Neural-network predictions for materials that may not exist (not simulated directly):

We ran ML-HSE06 on CoThIrPt (P4/mmm, #123) and found that its predicted energy gap is 0.0 eV.
We ran ML-HSE06 on H(SeO3)Cl (P-1) and found that its predicted energy gap is 4.9 eV.
When ordered AgCl$_{2.5}$Br$_{0.5}$ (P3m1, #156) is calculated with ML-HSE06, the predicted energy gap is 1.2 eV.
When CdSiGeSe$_{8}$ (Pc, #7) is calculated with ML-GW (G₀W₀@r²SCAN), the predicted energy gap is 2.6 eV.
When Cu3Mg4SnNb16O48 (C2) is calculated with ML-HSE06, the predicted energy gap is 1.3 eV.
We ran ML-HSE06 on Li$_{2}$CeYF$_{8}$ (I$\bar{4}$, #82) and found that its predicted energy gap is 4.9 eV.
When Ga$_{2}$SiO$_{5}$ (Pnnm, #58) is calculated with ML-G0W0 with spin-orbit coupling, the predicted energy gap is 6.5 eV.
We ran ML-HSE06 on Cu$_{3}$Ta$_{22}$S$_{36}$ (Cm, #8) and found that its predicted energy gap is 0.0 eV.
We ran ML-HSE06 on Cu$_{4}$Nb (Imma, #74) and found that its predicted energy gap is 0.0 eV.
When SrPb2O2Cl2 (C2/m) is calculated with ML-HSE06, the predicted energy gap is 3.6 eV.
We ran ML-HSE06 on Cs$_{3}$IBr$_{6}$ (Immm, #71) and found that its predicted energy gap is 2.9 eV.
We ran ML-HSE06 on Si$_{16}$F$_{10}$O$_{4}$ (P2$_{1}$/c, #14) and found that its predicted energy gap is 1.6 eV.
When AsF₅K₂NaO (I4mm) is calculated with ML-HSE06, the predicted energy gap is 3.3 eV.
We ran ML-HSE06 on K$_{10}$Rb$_{5}$Si$_{4}$Ge$_{2}$Sb$_{2}$Au (P6$_{3}$/mmc, #194) and found that its predicted energy gap is 1.0 eV.
We ran ML-DD-r²SCANH with spin-orbit coupling on Y16Zr15SiO56 (R-3m) and found that its predicted energy gap is 5.2 eV.
When C$_{18}$H$_{20}$AgS$_{4}$O$_{6}$ (P$\bar{1}$, #2) is calculated with ML-HSE06, the predicted energy gap is 1.6 eV.
When Hf8Ta7PN24 (Cm) is calculated with ML-G0W0 with spin-orbit coupling, the predicted energy gap is 2.1 eV.
We ran ML-DD-r²SCANH with spin-orbit coupling on Na$_{3}$Mg$_{2}$Ga$_{3}$As$_{6}$PdO$_{25}$ (P$\bar{1}$, #2) and found that its predicted energy gap is 5.2 eV.
When Y3WO6(BO3) (P63) is calculated with ML-HSE06, the predicted energy gap is 4.8 eV.
When MgAl$_{2}$SiP$_{4}$ (Pc, #7) is calculated with ML-HSE06+D3, the predicted energy gap is 2.4 eV.
When YP$_{3}$N$_{6}$ (Fdd2, #43) is calculated with ML-HSE06, the predicted energy gap is 4.8 eV.
We ran ML-HSE06 on La2CuHgS5 (Pnma) and found that its predicted energy gap is 0.6 eV.
When BaLaO$_{2}$ (P2$_{1}$/m, #11) is calculated with ML-HSE06, the predicted energy gap is 0.0 eV.
When C10H10Ni3N4O12 (P21/c) is calculated with ML-HSE06, the predicted energy gap is 3.9 eV.
We ran ML-HSE06 on SrMnPd$_{2}$Pt$_{8}$ (Cc, #9) and found that its predicted energy gap is 0.0 eV.
We ran ML-HSE06 on ordered Si$_{0.25}$Ge$_{0.75}$As$_{2}$O$_{7}$ (P$\bar{4}$, #81) and found that its predicted energy gap is 5.0 eV.
When BaSnCoF6 (C2) is calculated with ML-HSE06, the predicted energy gap is 4.7 eV.
When K$_{2}$PbGeCl$_{6}$ (R3, #146) is calculated with ML-HSE06, the predicted energy gap is 3.5 eV.
When C$_{4}$H$_{10}$ClN (Pnma, #62) is calculated with ML-HSE06, the predicted energy gap is 6.9 eV.
We ran ML-HSE06 on SrSn2Te3 (Pmc21) and found that its predicted energy gap is 0.9 eV.
When Ag4Be8Hf3O16 (P-3m1) is calculated with ML-HSE06, the predicted energy gap is 3.3 eV.
We ran ML-HSE06 on MnSn$_{2}$Te$_{4}$ (R$\bar{3}$m, #166) and found that its predicted energy gap is 0.0 eV.